These notes report only estimates from a machine-learned model of what the named methods would give, not calculations or measurements. Some random noise has been added.

The short answer is that the estimated r2SCAN bulk-to-interface transfer energy (dopant energy at the best interface site minus that in the semiconductor) for substitutional Be on the Si site located at the Si(001)/YAs boundary (remark: an idealized interface) is -1.6 eV.
When substitutional As on the Si site sitting between the TaGe2 film and the Si(001) surface (remark: an idealized interface) is treated with estimated r2SCAN, the segregation energy (final minus initial energy as the dopant leaves the semiconductor interior for the best interface site) is about -0.8 eV.
Going by estimated r2SCAN, the segregation energy (minimum dopant energy over interface sites minus its energy within the semiconductor) for Al occupying one Si site at the interface of V (bcc) on Si(110) (remark: an idealized interface) should be -1.4 eV.
As for a single Fe interstitial trapped by a cluster of four In substituted next to a vacancy in silicon (remark: all defects neutral), the stepwise interstitial binding energy with estimated HSE06 comes out at 2.1 eV.
The binding energy (separated minus paired, all defects neutral) for Mn on the Sn sublattice and an interstitial Sc atom in adjacent positions in the litharge-type SnO lattice, according to estimated HSE06, is about 1.2 eV.
Estimated HSE06 puts the neutral-pair binding energy for germanium containing Sr at a site normally held by Ge and the H_Ge substitutional defect as nearest neighbours at 2.5 eV.
For the defect-pair binding energy of a pair of adjacent defects in GaSb comprising the S_Sb substitutional defect and the Bi-on-Sb substitution (remark: all defects neutral), estimated HSE06 yields about 0.4 eV.
In this work, the pair binding energy (energy of the isolated neutral defects minus that of the neutral pair) for a defect pair in HfO2 (P21/c) with the Au_Hf substitutional defect next to As substituting for O at the estimated HSE06 level is about 3.1 eV.
[estimated HSE06] The association energy (energy released on pairing, with all species neutral) for a defect pair in zinc-blende ZnSe with O on the Se sublattice next to the V_Zn defect is 0.1 eV.
In the estimated r2SCAN description of substitutional N on the Si site at the SiGe(001) face beneath a layer of LuSi (CrB type) (remark: an idealized interface), the segregation energy (best interface site versus semiconductor bulk, negative values favour pile-up) is about -1.6 eV.
For a system consisting of a single H interstitial at an interface site in the NbIr/Si(110) stack (remark: an idealized interface), the estimated r2SCAN segregation energy (best interface site versus semiconductor bulk, negative values favour pile-up) is -0.8 eV.
